Compound; Symmetry; Case; Method; Remark; Result
Na3GaP2; Ibam; P vacancy; ML-HSE; further charges may be stable; transition level ε(+/0) measured from the VBM 1.3 eV
Re3Nb on an amorphous HfO2 substrate; -; -; ML-r²SCAN; "a learned potential made the glass; this method failed a lab check"; effective work function of the metal on the dielectric 3.9 eV
LiV2SbOF14; Cc; -; ML-r2SCAN+U; -; predicted band gap Eg 3.4 eV
amorphous GeAsTe (atomic ratio Ge:As:Te = 16:25:59); -; -; ML-HSE; a learned potential made the glass; predicted bandgap without tail states 1.3 eV
VK2S2F; P-3m1; -; ML-r²SCAN; -; εs 13
Cu3Sc5Mg2Rb2O16; C2; interstitial Sc (Sc_i) diffusion, ion charge: 3, path: the easiest; ML-r2SCAN+U on a learned potential's paths; -; migration barrier Em 1.6 eV
P63/mmc PtSn(10-10) on P21/m PbTi3O7(100); -; -; ML-r2SCAN+rVV10; this method failed a lab check; work of separation 0.7 J/m^2
ZrMnP; Pnma; Mn migration by the interstitial mechanism, path: the easiest; ML-r2SCAN on a learned potential's paths; -; migration barrier Em 1.0 eV
Ga8PbBa3Se16; Fddd; (211) surface plane; ML-r²SCAN; -; VBM depth below vacuum 5.4 eV
amorphous In21Sn8.5Zr7.4O63.2; -; -; ML-r2SCAN+rVV10; a learned potential made the glass; dens. 6.5 g/cm3
Ti5Zr2Ca5B5N3; P4/mmm; -; ML-r2SCAN+rVV10; -; shear modulus of elasticity 54 GPa
Ge3O10As2; P2_1/c; -; ML-r2SCAN+U and HSE06; -; εs 8